Surrogate-model predictions for materials that may not exist (not calculations):

We ran ML-DFT-r2SCAN on non-crystalline InGaKOx (In:Ga:K = 60:33:7) (remark: a learned potential made the glass) and found that its zero-frequency dielectric constant is 14.0.
We ran ML-r²SCAN with HSE06's shift on non-crystalline Si-P-Al-O-N (cation ratio Si:P:Al = 62:26:12, N/(N+O) = 0.41) (remark: a learned potential made the glass; this method failed a lab check) and found that its estimated Tauc band gap is 5.46 eV.
When Al at infinite dilution in cubic niobium (Nb) (Im-3m) is calculated with ML-DFT-r2SCAN, the heat of solution ΔH_sol from the pure element is -0.75 eV.
When triclinic Cd₁₅FeN₃₂Si₁₆ (P1) is calculated with ML-DFT-r2SCAN, the G is 92 GPa.
When LaNi₂(111) on a rhombohedral Ga₂O₃(0001) substrate is calculated with ML-r²SCAN+rVV10 (remark: this method failed a lab check), the work of separation (WoS) is 2.79 J m-2.
We ran ML-r²SCAN with HSE06 band edges on a nitrogen substitutional on selenium in trigonal Pt₂Se₃Tl (P-3m1) (defect formation energy minimized over growth conditions) (remark: further charges may be stable) and found that its formation energy for EF in the middle of the band gap is 3.18 eV.
We ran ML-DFT-PBEsol on Ga8Co2As5P5 (P3m1) and found that its estimated electronic band gap is 0.00 eV.
When SrF₂(111) with a SrCaSi(001) overlayer is calculated with ML-r²SCAN+rVV10 with HSE06 band edges, the VBO (film relative to the substrate) is 6.92 eV.
When AlTi₄N₃(0001) on an AlInP₂(100) [zincblende (110)] substrate is calculated with ML-r²SCAN+rVV10 (remark: this method failed a lab check), the work of separation (WoS) is 3.16 J m-2.
We ran ML-r²SCAN+rVV10 with HSE06 band edges on the interface between Al(111) and LaInO₃(100) and found that its ΦBn is 0.87 eV.
When monoclinic Ca₇Co₇CuO₄₃Po₇ (C2) is calculated with ML-DFT-HSE06, the high-frequency dielectric constant is 5.05.
We ran ML-DFT-r2SCAN on rhombohedral Pd₁₇SrZr (R3m) and found that its bulk elastic modulus is 155 GPa.